orthorhombic Mo4PdAu [Pmma] | ML-DFT-r2SCAN | imaginary part of the dielectric constant due to interband transitions at 0.75 eV 68
orthorhombic Nb3Ta2Hf [Cmmm] | ML-DFT-r2SCAN | imaginary part of the dielectric constant due to interband transitions at 0.75 eV 49
orthorhombic YCoW14 [Cmmm] | ML-DFT-r2SCAN | imaginary part of the dielectric constant due to interband transitions at 0.75 eV 60
orthorhombic Sr3Mn2Au [Cmmm] | ML-DFT-r2SCAN | imaginary part of the dielectric constant due to interband transitions at 0.75 eV 34